Surrogate-model predictions

## wurtzite GaN, Y–Li defect pair (Y_Ga–Li_Ga)
ML-estimated HSE06 results
pairing energy (Fermi energy at the conduction band edge, > 0 is attractive): 0.16 eV

## diamond cubic Si (space group #227), Fe–S defect pair (Fe_i–S_Si)
estimated HSE06 results
pairing energy (neutral pair from neutral constituents, > 0 is attractive): 0.96 eV

## 4H-SiC (space group P63mc), Zn on C's site next to interstitial Na
estimated HSE06 results
remark: shallow levels aren't counted
E(2+/+) - E_VBM: 0.22 eV

## 2H-WS2 (space group P63/mmc), Y on W's site next to a vacancy of S
ML-estimated HSE06 results
pairing energy (neutral pair from neutral constituents, > 0 is attractive): 1.01 eV

## rhombohedral perovskite LaAlO3, Ni–Y defect pair (Ni_i–Y_Al)
ML-estimated HSE06 results
pairing energy ((Y_Al-Ni_i) (q = 0) from Y_Al (q = 0) + Ni_i (q = 0), > 0 is attractive): 0.25 eV

## bixbyite Y2O3, vacancy-mediated S diffusion on the O sublattice, q=+2
surrogate HSE06 results
migration barrier: 1.87 eV

## fluorite-type CaF2, Pt_i diffusion, q=0
ML-r2SCAN results
migration barrier: 1.09 eV

## hexagonal La2O3 (space group P-3m1), Mo on La's site next to interstitial Be
surrogate HSE06 results
pairing energy (Fermi energy at the conduction band edge, > 0 is attractive): 1.08 eV